Predictions of a model fitted to DFT

Cd₃AlS₄F (space group I4/mcm) / ML-r2SCAN / Debye temperature (ΘD): 284 K
Si₅Ag₄Sb (space group P4/mmm) / ML-r2SCAN / R(650 nm): 65.9 %
Sc₈CuAg₂ (space group C2/m) / ML-r2SCAN / elastic constant C33: 113 GPa
Y₂Sc₆CdSi₃Ni₃ (space group Pm) / ML-r2SCAN / width of the energy range where the principal components of Re ε differ in sign: 0.000 eV
La₃AgZn₂ (space group Cmmm) / ML-r2SCAN / ρ × λ (worst axis): 17.7 ×10⁻¹⁶ Ω m²
BaSrSb4Pd2 (space group R3m) / ML-r2SCAN+rVV10 / smallest principal value of unscreened ħω_p: 1.81 eV
Ca3Mg17Ni6Mo8Ir10 (space group Pm) / ML-r2SCAN / ρλ along the most favorable axis: 20.5 ×10⁻¹⁶ Ω m²
U2PuO6 (space group P-3m1) / ML-r2SCAN+U / energy separation to the next conduction band of the same spin: 0.08 eV
Ca₁₀La₅Nb₂AlAu₆ (space group I4/mcm) / ML-r2SCAN / ρ0λ product: 37.0 ×10⁻¹⁶ Ω m²
Cs₂AuPO₄ (space group P2₁/m) / ML-r2SCAN shifted to the HSE06 gap / birefringence Δn at long wavelengths: 0.121
YNi₂SnAs (space group P4/nmm) / ML-r2SCAN / unscreened Drude plasma energy: 4.22 eV
Sr₃MnTa₂O₉ (space group I4₁/amd) / ML-r2SCAN+U / maximum local spin magnetic moment μ_spin within a sphere: 4.15 Bohr magnetons